A fitted model's guesses for real and hypothetical materials (not simulated directly):

ML-hybrid DFT (HSE06) predicts that GdV3O9 (P21/m) has a predicted electronic band gap of 4.02 eV.
ML-hybrid DFT (HSE06) gives CsLi3Th2Sb2P2 (Ibam) a predicted electronic band gap of 0.74 eV.
ML-hybrid DFT (HSE06) gives Ca1 La2 O6 Pt1 (No. 14) a predicted electronic band gap of 4.00 eV.
ML-hybrid DFT (HSE06) gives PtSb2Te5 (R-3m) a predicted electronic band gap of 0.00 eV.
ML-hybrid DFT (HSE06) predicts that Cr1 Rb1 S4 Sn1 (No. 6) has a predicted electronic band gap of 2.16 eV.
ML-hybrid DFT (HSE06) predicts that NaLi3Al4O8 (P-1) has a predicted electronic band gap of 6.37 eV.
ML-hybrid DFT (HSE06) predicts that Eu1 Ge1 Pt1 (No. 14) has a predicted electronic band gap of 0.00 eV.
ML-hybrid DFT (HSE06) gives B1 N1 O4 Si2 (No. 4) a predicted electronic band gap of 7.26 eV.
ML-DD-RSH-CAM with spin-orbit coupling predicts that Be2CON2 (Pmn21) has a predicted electronic band gap of 5.68 eV.
ML-hybrid DFT (HSE06) gives FrMnO4 (Pnma) a predicted electronic band gap of 3.71 eV.
ML-GW (G₀W₀@r2SCAN) gives Cr1 Gd2 O6 (No. 15) a predicted electronic band gap of 3.48 eV.
ML-hybrid DFT (HSE06) predicts that Cr1 F6 Mn1 Tl1 (No. 149) has a predicted electronic band gap of 4.66 eV.
ML-hybrid DFT (HSE06) predicts that CaScZrAs3 (P21/m) has a predicted electronic band gap of 0.00 eV.
ML-evGW0 predicts that As1 B4 P3 (No. 121) has a predicted electronic band gap of 2.06 eV.
ML-hybrid DFT (HSE06) gives As2 Ca5 O8 (No. 31) a predicted electronic band gap of 4.09 eV.
ML-hybrid DFT (HSE06) predicts that F2 Ir1 N4 (No. 88) has a predicted electronic band gap of 3.15 eV.
ML-hybrid DFT (HSE06) predicts that C6H5O7PSSn2 (No. 2) has a predicted electronic band gap of 4.13 eV.
ML-hybrid DFT (HSE06) gives Cr1 Cu2 Pd9 (No. 123) a predicted electronic band gap of 0.00 eV.
ML-hybrid DFT (HSE06) predicts that Au1 F1 Sn1 (No. 5) has a predicted electronic band gap of 0.00 eV.
ML-hybrid DFT (HSE06) predicts that Al4 In11 Nb1 O28 Y2 (No. 59) has a predicted electronic band gap of 3.59 eV.
ML-DD-RSH-CAM with spin-orbit coupling gives In1 Si1 Te3 (No. 174) a predicted electronic band gap of 0.97 eV.
ML-hybrid DFT (HSE06) predicts that Ce1 F6 In1 Pb1 (No. 149) has a predicted electronic band gap of 3.85 eV.
ML-hybrid DFT (HSE06) predicts that Ba2 Pb1 S4 (No. 64) has a predicted electronic band gap of 0.96 eV.
ML-hybrid DFT (HSE06) predicts that Rb2Na2LiCuI6 (P1) has a predicted electronic band gap of 3.84 eV.